Predictions of a model fitted to DFT for real and hypothetical materials (not simulated directly).

[ML-r2SCAN+rVV10] trigonal La2O2S (01-11) grown on rhombohedral KPrO2 (10-14), fit 2 (remark: this method failed a lab check): separation work = 0.75 J m⁻²